Q: What does ML-HSE06 hybrid DFT give for trigonal LaScTeO₆ in P312?
A: The estimated energy gap is 5.12 eV.

Q: What does ML-r2SCAN meta-GGA give for hexagonal Ta₂Co₃Sn in P6₃/mmc?
A: The estimated energy gap is 0.00 eV.

Q: What does ML-r2SCAN meta-GGA give for the (11-1) surface of ZrNF in P21/c (from the bulk band edges)?
A: The ionisation energy is 5.64 eV.

Task: estimate the ML-r2SCAN meta-GGA result for a (103)-oriented surface of tetragonal YMo₂Si₂C in P4/mmm.
Answer: surface energy γ 1.84 J/m2

Q: What does ML-r2SCAN+rVV10 with HSE06 band edges give for Rh(111) on top of olivine-type BeAl₂O₄(101)?
A: The φ_Bn is 5.02 eV.

Task: estimate the ML-HSE06 hybrid DFT result for the (11-20) surface of Mg3Zn8Te10Se in P3m1 (from the bulk band edges).
Answer: ionisation energy 5.72 eV

Q: What does ML-HSE06 + spin-orbit coupling give for the interface of MgTe₀.₃₁₂₅Se₀.₆₈₇₅ with In₀.₂₅Al₀.₁₂₅Ga₀.₆₂₅As₀.₁₈₇₅Sb₀.₈₁₂₅ (substrate: GaSb(110)) (remark: this method failed a lab check)?
A: The CBO (In₀.₂₅Al₀.₁₂₅Ga₀.₆₂₅As₀.₁₈₇₅Sb₀.₈₁₂₅ relative to MgSe₀.₆₈₇₅Te₀.₃₁₂₅) is -0.49 eV.

Q: What does ML-r2SCAN+rVV10 give for CoAl(110) on Li-ended LiAlO2(101) (γ-LiAlO2 structure) (remark: this method failed a lab check)?
A: The reversible work per unit area to separate the interface into two free surfaces is 0.74 J/m2.

Task: estimate the ML-r2SCAN+rVV10 result for rhombohedral Sn₂CdUSe₆ in R3.
Answer: E_form -0.72 eV per atom

Task: estimate the ML-r2SCAN with hybrid band edges result for amorphous B0.8Ca0.2O1.4 on InAs (remark: a learned potential made the glass; this method failed a lab check).
Answer: conduction-band offset ΔE_c (B₀.₈Ca₀.₂O₁.₄ relative to InAs) 4.88 eV

Task: estimate the ML-r2SCAN meta-GGA result for orthorhombic CuMn₃ in Pmmn.
Answer: plasma frequency ω_p 3.21 eV

Task: estimate the ML-r2SCAN meta-GGA result for tetragonal La₂ZrPaAlGe in P4/mmm.
Answer: plasma frequency ω_p 2.95 eV

Q: What does ML-HSEsol give for Al2CdSi2HgSb6 in Cc?
A: The static relative permittivity is 14.8.

Q: What does ML-r2SCAN+rVV10 with HSE06 band edges give for RuAl(110) on top of Al₂O₃(100) (β-gallia type)?
A: The φ_Bn is 2.72 eV.

Q: What does ML-r2SCAN meta-GGA give for monoclinic PdMoO₄ in C2/c?
A: The CBM effective mass is 3.0 m₀.

Task: estimate the ML-r2SCAN meta-GGA result for a (112̄0)-oriented surface of hexagonal ThAu₂In in P6₃/mmc.
Answer: electron work function 4.05 eV